Machine-learning estimates, not calculations

One N atom in place of a host C atom as a nearest neighbour of As substituting for Si in 3C-SiC was studied in estimated HSE06, where its binding energy (positive if they attract) (As_Si(+1) + N_C(+1) + 2 e⁻ → As_Si–N_C(0)) equals 0.39 eV.
W at a site normally held by Hf and one As atom in place of a host O atom side by side in monoclinic HfO2 [P21/c] was studied in ML-estimated HSE06, where its binding energy of the pair in charge state 0 equals 1.21 eV.